Learned estimates of DFT results for possibly hypothetical materials.

ML-r2SCAN+rVV10 with HSE06 band edges run on tetragonal TeO2(110) on cubic PbS(111) finished: valence band lineup (film measured from the substrate) = -2.24 eV
ML-HSE06 + SOC run on junction between AlP and Ge, coherently strained to (110)-oriented Ge (remark: this method failed a lab check) finished: valence band lineup (first layer measured from the second layer) = -1.59 eV
ML-r²SCAN run on InAlSiO3 (010) [Ccce, no. 68] finished: γ_surf = 0.23 J m-2
ML-HSE06 on a learned potential's paths run on W2AcNaO8 [I-4, no. 82], migration of the oxygen vacancy, ion charge: -2, path: the easiest finished: E_mig = 0.62 eV
ML-r2SCAN with HSE06 band edges run on Sr4Ta2O9 [P63/m], O vacancy (remark: further charges may be stable) finished: transition level ε(0/+) measured from the VBM = 3.94 eV
ML-r2SCAN+rVV10 run on ZrBi2S5 [Cmcm, no. 63] (remark: without LO-TO splitting) finished: maximum zone-center phonon frequency (no LO-TO splitting) = 352 cm^-1
ML-r²SCAN run on elemental bismuth [Fm-3m, no. 225], dilute limit of Se doping finished: enthalpy of dissolution of the solute from its elemental form = -0.12 eV
ML-r2SCAN with HSE06 band edges run on Au4Bi4S9 [Pnma, no. 62], bismuth vacancy, in the growth environment that most promotes this defect (remark: further charges may be stable) finished: formation energy for E_F in the middle of the band gap = 1.10 eV